At the ML-r2SCAN meta-GGA level, Sr2V2MoP2WO16 (space group No. 14) shows a mean electron mass of 16.0 electron masses.

At the ML-r2SCAN meta-GGA level, BaP2O6 (space group No. 38) shows a mean electron mass of 0.54 electron masses.